Properties predicted by machine learning for real and hypothetical materials

[ML-r2SCAN] Ce₃Ti₂Sn₅Rh₇ in F4̄3m: resistivity ρ at 300 K = 155 μΩ cm